Estimates, from a fitted model

# ML-estimated elastic constant c11 [gigapascals]; ML-estimated thermal conductivity [W/(cm K)]; ML-estimated energy of formation [eV/atom]
cubic Fe3.5Au0.5 (space group Pm-3m) = 180, 0.333, 0.07
Mn2.43Fe0.47Ca0.12Al1.98Si3O11.3S0.7 = 260, 0.0368, -2.84